# Output of a DFT surrogate for known or invented materials

Compound  Method  Remark  Electron barrier [eV]
1L PtTe2 on a Pd(110) electrode  ML-r2SCAN+rVV10 with HSE06 band edges  this method failed a lab check  1.0
1L PbI2 on a W(100) electrode  ML-r2SCAN+rVV10 with HSE06 band edges  this method failed a lab check  1.2
monolayer α-In2Se3 (octahedral In down) on Sb(0001)  ML-r2SCAN+rVV10 with HSE06 band edges  this method failed a lab check  -0.4
1L Bi2Se3 on a NiSi2(110) electrode  ML-r2SCAN+rVV10 with HSE06 band edges  this method failed a lab check  -0.7
1L BiOCl on a TaS2 electrode  ML-r2SCAN+rVV10 with HSE06 band edges  this method failed a lab check  1.4
1L HfSe2 on a TiN(100) electrode  ML-r2SCAN+rVV10 with HSE06 band edges  this method failed a lab check  0.1
1L PtS2 on a TiC(100) electrode  ML-r2SCAN+rVV10 with HSE06 band edges  this method failed a lab check  0.7
monolayer GaS on VSe2  ML-r2SCAN+rVV10 with HSE06 band edges  this method failed a lab check  1.6
monolayer WSSe (S side down) on HfN(100)  ML-r2SCAN+rVV10 with HSE06 band edges  this method failed a lab check  0.4
1L HfSe2 on a Bi(0001) electrode  ML-r2SCAN+rVV10 with HSE06 band edges  this method failed a lab check  0.2
monolayer antimonene on Fe(100)  ML-r2SCAN+rVV10 with HSE06 band edges  this method failed a lab check  1.0
1L Sb2Te3 on a TaN(110) electrode  ML-r2SCAN+rVV10 with HSE06 band edges  this method failed a lab check  -0.2
1L TiS3 on an As(01-12) electrode  ML-r2SCAN+rVV10 with HSE06 band edges  this method failed a lab check  0.3
monolayer phosphorene on ZrTe2  ML-r2SCAN+rVV10 with HSE06 band edges  this method failed a lab check  1.1
1L MoS2 on a Co(10-10) electrode  ML-r2SCAN+rVV10 with HSE06 band edges  this method failed a lab check  0.7
1L MoTe2 on a Bi(01-12) electrode  ML-r2SCAN+rVV10 with HSE06 band edges  this method failed a lab check  0.5
monolayer h-BN on NiTe2  ML-r2SCAN+rVV10 with HSE06 band edges  this method failed a lab check  3.4
1L ZrNCl on a RhTe2 electrode  ML-r2SCAN+rVV10 with HSE06 band edges  this method failed a lab check  0.5
1L GaTe on a Pb(100) electrode  ML-r2SCAN+rVV10 with HSE06 band edges  this method failed a lab check  0.5
1L WSi2N4 on a Nb2CS2 electrode  ML-r2SCAN+rVV10 with HSE06 band edges  this method failed a lab check  2.4
1L α-In2Se3 (octahedral In down) on a Bi(01-12) electrode  ML-r2SCAN+rVV10 with HSE06 band edges  this method failed a lab check  -0.4
1L GaSe on a Bi(01-12) electrode  ML-r2SCAN+rVV10 with HSE06 band edges  this method failed a lab check  0.8
1L PdSe2 on a WSi2(110) electrode  ML-r2SCAN+rVV10 with HSE06 band edges  this method failed a lab check  0.9
monolayer TiS3 on graphite  ML-r2SCAN+rVV10 with HSE06 band edges  this method failed a lab check  0.3
1L phosphorene on a Pt3Sn(111) electrode  ML-r2SCAN+rVV10 with HSE06 band edges  this method failed a lab check  0.4
1L BiOCl on a Ta2Se electrode  ML-r2SCAN+rVV10 with HSE06 band edges  this method failed a lab check  -0.3
monolayer HfSe2 on TiTe2  ML-r2SCAN+rVV10 with HSE06 band edges  this method failed a lab check  0.3
1L PbI2 on a Nb(100) electrode  ML-r2SCAN+rVV10 with HSE06 band edges  this method failed a lab check  1.1
1L MoSSe (Se side down) on a Ni(110) electrode  ML-r2SCAN+rVV10 with HSE06 band edges  this method failed a lab check  0.9
1L WSSe (S side down) on a Rh(111) electrode  ML-r2SCAN+rVV10 with HSE06 band edges  this method failed a lab check  0.8
monolayer SnO on HfSiS  ML-r2SCAN+rVV10 with HSE06 band edges  this method failed a lab check  2.5
1L PdSe2 on a W(100) electrode  ML-r2SCAN+rVV10 with HSE06 band edges  this method failed a lab check  1.3